{"compound": "hexagonal Ti6CuGa2", "space_group": "No. 189", "method": "ML-DFT-r2SCAN", "ħω_p [eV]": 2.5}
{"compound": "calcium stannate/Pb0.5Ca0.5HfO3 heterojunction, coherently strained to (001)-oriented LaInO3", "method": "an ML model of a dielectric-dependent hybrid+SOC", "remark": "this method failed a lab check", "valence band offset E_v(first layer) − E_v(second layer) [eV]": -1.6}
{"compound": "(Te,Sn)O_x-inserted amorphous SiO2/HfO2 (inserted cations: 50% Te, 50% Sn)", "method": "ML-DFT-r2SCAN", "remark": "a learned potential made the glass; this method failed a lab check; the HfO2 is largely crystalline", "ΔV_th [V]": -0.42}
{"compound": "lanthanum disilicate (011) (P2_1/c) with a SrSn(111) (Cmcm) overlayer", "method": "ML-r²SCAN+rVV10 with HSE06 band edges", "remark": "this method failed a lab check", "E_c − E_F at the interface [eV]": 2.7}
{"compound": "bilayer ScFBr2", "method": "ML-r²SCAN+rVV10", "remark": "this method failed a lab check", "work of separation [J m⁻²]": 0.18}
{"compound": "monoclinic Tm3GaO6", "space_group": "No. 14", "system": "(111) surface plane", "method": "ML-DFT-r2SCAN", "remark": "4f levels left out", "ionization potential [eV]": 6.3}
{"compound": "tetragonal Ti4GeO10", "space_group": "No. 88", "method": "ML-DFT-r2SCAN", "electron band mass [m₀]": 1.8}
{"compound": "VNi2Ga/silicon(001), with P segregation", "method": "ML-DFT-r2SCAN", "interface energy [J m⁻²]": 0.2}
{"compound": "Zr3Cu4Si2/silicon(111)", "method": "ML-DFT-r2SCAN", "interface energy [J m⁻²]": 0.5}
{"compound": "monoclinic RbLi2Cr15S24", "space_group": "No. 6", "method": "ML-DFT-r2SCAN", "isotope-pure κ_ph at T = 300 K, averaged over directions (BTE, r2SCAN) [W/mK]": 5}
{"compound": "rhombohedral LaY7Sc8Ga32Pt16", "space_group": "No. 160", "method": "ML-DFT-r2SCAN", "incompressibility [GPa]": 120}
{"compound": "PbFe3(Sb2O7)2", "space_group": "P21/c", "method": "ML-r²SCAN+U", "m_h* [m₀]": 12}
{"compound": "In-Al-Sn-O glass (cation ratio In:Al:Sn = 70:17:13)", "method": "ML-r²SCAN+rVV10", "remark": "a learned potential made the glass", "mass density [g/cm³]": 6.3}
{"compound": "Ba3(BO3)P", "space_group": "P63/mmc", "system": "neutral B vacancy, B-rich", "method": "ML-DFT-r2SCAN", "formation energy E_f [eV]": 7.9}
{"compound": "tetragonal Pb2ThHfO6", "space_group": "No. 100", "system": "(113) surface plane", "method": "ML-DFT-r2SCAN", "surface energy σ [J m⁻²]": 0.9}
{"compound": "rhombohedral Cu3As13O26H10", "space_group": "No. 166", "method": "ML-DFT-r2SCAN", "ε_s": 8}
{"compound": "rhombohedral La4CuP4O", "space_group": "No. 166", "system": "(0001) surface plane", "method": "ML-r²SCAN+rVV10", "surface energy σ [J m⁻²]": 0.9}
{"compound": "1L tungsten diselenide in contact with cobalt disilicide (110)", "method": "ML-r²SCAN+rVV10", "energy per unit area to separate the interface into unrelaxed slabs [J m⁻²]": 0.5}
{"compound": "orthorhombic PRh", "space_group": "No. 63", "system": "(101) surface plane", "method": "ML-r²SCAN+rVV10", "surface energy σ [J m⁻²]": 1.0}
{"compound": "orthorhombic Sc2Al12CrFe2Tc3", "space_group": "No. 38", "method": "ML-DFT-r2SCAN", "modulus of rigidity (G) [GPa]": 82}
{"compound": "orthorhombic BaZrO3 (BZO)", "space_group": "No. 62", "system": "neutral point defect Vac(O), O-rich", "method": "ML-DFT-r2SCAN", "formation energy E_f [eV]": 6.9}
{"compound": "orthorhombic TlSn2SbO8", "space_group": "No. 65", "system": "(110) surface plane", "method": "ML-DFT-r2SCAN", "ionization potential [eV]": 7.6}
{"compound": "Ge14.3Ta11.5Al7Y2.1O54.1N11.1 glass", "method": "ML-DFT-r2SCAN", "remark": "a learned potential made the glass", "predicted E_gap (incl. tail states) [eV]": 3.1}
{"compound": "C14H13Cl2NO3", "space_group": "P-1", "method": "ML-r²SCAN+rVV10", "enthalpy of formation [eV atom⁻¹]": -0.2}
{"compound": "monoclinic CeMnO4", "space_group": "No. 14", "method": "ML-DFT-r2SCAN", "electron band mass [m₀]": 5}
{"compound": "In-Ga-Ge-Sn-O glass (cation ratio In:Ga:Ge:Sn = 39:34:18:9)", "method": "ML-r²SCAN+rVV10", "remark": "a learned potential made the glass", "elastic modulus (E) [GPa]": 106}
{"compound": "Si-Al-Y-O glass (cation ratio Si:Al:Y = 60:29:11)", "method": "an ML model of a learned potential", "mass density [g/cm³]": 2.7}
{"compound": "PbZr0.25Sn0.75O3/PbSn0.5Ti0.5O3 on Y0.5Bi0.5ScO3(001)", "method": "an ML model of a dielectric-dependent hybrid+SOC", "remark": "this method failed a lab check", "conduction band offset E_c(second layer) − E_c(first layer) [eV]": 0.0}
{"compound": "Ta18Si12.8Ti3.8O39.9N25.5 glass", "method": "ML-DFT-r2SCAN", "remark": "a learned potential made the glass", "predicted E_gap (incl. tail states) [eV]": 2.2}
{"compound": "film of strontium fluoride (110) (Fm-3m) on barium titanate (100) (P4mm)", "method": "ML-r²SCAN+rVV10 with HSE06 band edges", "valence band offset E_v(film) − E_v(substrate) [eV]": -2.7}
{"compound": "hexagonal LaGeP3", "space_group": "No. 173", "system": "temperature: 300", "method": "ML-DFT-r2SCAN", "isotope-pure κ_ph at T = 300 K, averaged over directions (BTE, r2SCAN) [W/mK]": 4}
{"compound": "monoclinic Mn2CoS3O13", "space_group": "No. 5", "method": "ML-r²SCAN+U+rVV10 and PBEsol+U", "ε_s": 10}